Rough figures, taken from calculations and perturbed at random

## InGaZnO4 [P2/m], first-neighbour pair formed by H at an interstitial site and the Ga monovacancy, an ordered alloy
approximate HSE06 results
remark: v_Ga can rearrange into a lower defect
binding energy associated with v_Ga(-3) + H_i(+1) → v_Ga–H_i(-2): 2.7 eV

## alpha-quartz SiO2 [P3221], Al_Si-B_Si complex
approximate HSE06 results
remark: the host may rearrange around Al_Si–B_Si(0)
0/-1 thermodynamic level (from VBM): 2.26 eV

## alpha-Al2O3 [R-3c], one H atom in an interstitial position paired with a single H interstitial at nearest-neighbour distance
approximate HSE06 results
remark: a lower state of H_i–H_i(+3) may be missing
fixed-charge binding energy (q = +3): 0.5 eV

## ferroelectric orthorhombic HfO2, interstitial H next to interstitial O
approximate HSE06 results
transition level above valence band (+1/-1): 1.97 eV

## zinc-blende GaAs [F-43m], single As atom replacing Ga and substitutional Cu on the Ga site on neighbouring sites
approximate HSE06 results
transition level above valence band (0/-1): 0.85 eV

## β-Ga2O3, first-neighbour pair formed by Li at a site normally held by Ga and the Li_Ga substitutional defect
approximate HSE06 results
complex binding energy with E_F at mid-gap: -0.45 eV

## 2H-AlN, complex of a single Hf atom replacing Al and the Ti-on-Al substitution at nearest-neighbour separation
approximate HSE06 results
pair binding energy (Hf_Al(+1) + Ti_Al(+1) → Hf_Al–Ti_Al(+2)): -0.54 eV

## monoclinic ZrO2 [P21/c], single Ge atom replacing Zr and Mg occupying one Zr site side by side
approximate HSE06 results
remark: the host may rearrange around Ge_Zr–Mg_Zr(0)
binding energy (positive if they attract) (between neutral defects): 0.96 eV

## HfZrO4 [Pc], 1NN complex of one Mg atom in place of a host Hf atom with Sr occupying one Hf site, an ordered alloy
approximate HSE06 results
remark: the host may rearrange around Mg_Hf(0)
E_B (neutral): 1.61 eV

## rutile GeO2 [P42/mnm], F-on-O substitution adjacent to a vacant O site
approximate HSE06 results
charge-conserving binding energy for F_O(+1) + v_O(+2) → F_O–v_O(+3): -0.24 eV

## HfSiO4 [I41/amd], single P atom replacing Si in the first coordination shell of a single P atom replacing Si
approximate HSE06 results
remark: some electrons of P_Si–P_Si(-4) may be the host's own; P_Si–P_Si(-4) may not be converged
position of the -2/-4 level above the VBM: 6.45 eV

## Cu2O, Na on interstitial sites in the +1 charge state, cuprite
approximate r2SCAN results
migration barrier (in all three dimensions): 0.3 eV